Learned estimates of DFT results for real and hypothetical materials

(100)-oriented Cu4HfTe4 surface in P-43m / ML-r²SCAN+rVV10 / ionization energy 4.73 eV
HBr in Pnma, (021) surface / ML-r²SCAN+D4 / ionization energy 7.56 eV
(121)-oriented LuAuO3 surface in Pnma / ML-r²SCAN+U / ionization energy 6.30 eV
(110)-oriented CdSN2F2 surface in Cmcm / ML-r2SCAN meta-GGA / ionization energy 7.02 eV
(100)-oriented MnTiO4 surface in I4_1md / ML-r²SCAN+U / ionization energy 7.55 eV
(100)-oriented RbInO2 surface in Pna2_1 / ML-r2SCAN meta-GGA / ionization energy 4.11 eV
Bi2(SO4)3 in R-3, (0001) surface / ML-r2SCAN meta-GGA / ionization energy 7.71 eV
(331)-oriented RbNa8Li8Tl7S16 surface in C2/c / ML-r2SCAN meta-GGA / ionization energy 4.37 eV
MnO in Ibam, (011) surface / ML-r2SCAN meta-GGA / ionization energy 3.97 eV
Ni3Pa2O8 in Amm2, (011) surface / ML-r²SCAN+U / ionization energy 5.96 eV
(100)-oriented ZnGeAs2 surface in Pna2_1 / ML-DFT (PBEsol) / ionization energy 5.02 eV
(103)-oriented SeO2 surface in P2_12_12_1 / ML-r²SCAN+D4 / ionization energy 7.39 eV
(001)-oriented ordered K2Sr3Si0.5Ge0.5P4 surface in Ibam / ML-r2SCAN meta-GGA / ionization energy 2.21 eV
(10-1)-oriented LiLaMnO8 surface in P2_1/c / ML-r2SCAN meta-GGA / ionization energy 6.39 eV
(010)-oriented Mg2CaTe3 surface in Cmc2_1 / ML-r2SCAN meta-GGA / ionization energy 5.93 eV
Li2TiO3 in C2/c, (001) surface / ML-r²SCAN+U / ionization energy 4.59 eV
(01-12)-oriented K4BaBr6 surface in R-3c / ML-r²SCAN+rVV10 / ionization energy 6.00 eV
(102)-oriented ordered Mg0.25Hg0.25Zn0.5Te surface in I-42m / ML-r²SCAN+rVV10 / ionization energy 5.53 eV
(110)-oriented Ga2PoSe2 surface in I4_1md / ML-r2SCAN meta-GGA / ionization energy 5.48 eV
(001)-oriented SrAl2ThO6 surface in P4/mmm / ML-r2SCAN meta-GGA / ionization energy 4.71 eV
GeSiS3 in Pc, (010) surface / ML-r²SCAN+rVV10 / ionization energy 5.99 eV
ZnCaTe2 in I-42d, (102) surface / ML-r2SCAN meta-GGA / ionization energy 5.43 eV
(3-1-21)-oriented Sr2Hf7O16 surface in R-3 / ML-r2SCAN meta-GGA / ionization energy 6.48 eV
Bi2CrO6 in Aea2, (100) surface / ML-r2SCAN meta-GGA / ionization energy 7.13 eV
(101)-oriented AlPO4 surface in Pnma / ML-r2SCAN meta-GGA / ionization energy 8.11 eV
(110)-oriented BeSe surface in F-43m / ML-r²SCAN+rVV10 / ionization energy 6.28 eV
(110)-oriented CuAlSn2P4 surface in I-42m / ML-r2SCAN meta-GGA / ionization energy 5.26 eV
Cd6Te5Se in P-421m, (103) surface / ML-r²SCAN+rVV10 / ionization energy 5.58 eV
Fr2PbO2 in P-1, (110) surface / ML-r2SCAN meta-GGA / ionization energy 2.94 eV
(101)-oriented Ti3Sn2O10 surface in P-42_1m / ML-r²SCAN+rVV10 / ionization energy 7.59 eV
(011)-oriented MgSiTeO6 surface in I222 / ML-r²SCAN+rVV10 / ionization energy 7.46 eV
(11-20)-oriented GaN surface in P6_3mc / ML-r²SCAN+rVV10 / ionization energy 6.04 eV